Estimated by a model fitted to DFT

| Formula | Symmetry | Case | Method | Remark | Result |
|---|---|---|---|---|---|
| 4H-SiC | - | defect pair of a Si-on-C antisite and substitutional Au on the Si site | ML-predicted HSE | shallow levels aren't counted | transition level above valence band (+2/+1) 0.22 eV |
| wurtzite ZnO | P63mc | Te on O's site next to a vacancy of Zn | estimated HSE | shallow levels aren't counted | transition level above valence band (-1/-2) 2.02 eV |
| hexagonal La2O3 | P-3m1 | Cl on O's site next to Hf on La's site | ML-predicted HSE | shallow levels aren't counted | transition level above valence band (+4/+2) 0.49 eV |
| 2H-WSe₂ | - | defect pair of substitutional Ti on the W site and substitutional Ta on the W site | estimated HSE | shallow levels aren't counted | transition level above valence band (0/-1) 0.13 eV |
| alpha-Al₂O₃ | No. 167 | defect pair of substitutional S on the O site and an O-on-Al antisite | surrogate HSE | shallow levels aren't counted | transition level above valence band (+5/+3) 0.32 eV |
| beta-Si3N4 | P63/m | Ba on Si's site next to a vacancy of N | ML-estimated HSE | shallow levels aren't counted | transition level above valence band (+2/+1) 0.7 eV |
| zircon-type HfSiO₄ | - | defect pair of substitutional Na on the Hf site and substitutional La on the Hf site | estimated HSE | shallow levels aren't counted | transition level above valence band (+1/0) 0.38 eV |
| ceria (CeO₂) | - | defect pair of substitutional Zn on the Ce site and substitutional Hf on the Ce site | ML-estimated HSE | shallow levels aren't counted | transition level above valence band (+2/+1) 0.46 eV |
| HfZrO4 | Pc | B on Zr's site next to N on O's site, an ordered alloy | surrogate HSE | shallow levels aren't counted | transition level above valence band (+1/-2) 2.49 eV |
| cubic Y₂O₃ | - | defect pair of substitutional Sn on the Y site and substitutional Ca on the Y site | ML-estimated HSE | shallow levels aren't counted | transition level above valence band (+1/0) 0.56 eV |
| cubic Sc₂O₃ | - | defect pair of an O monovacancy and substitutional Cl on the O site | surrogate HSE | shallow levels aren't counted | transition level above valence band (+1/0) 5.05 eV |
| anatase (TiO₂) | - | defect pair of a Cr interstitial defect and substitutional Al on the Ti site | ML-HSE | shallow levels aren't counted | transition level above valence band (+5/+3) 1.29 eV |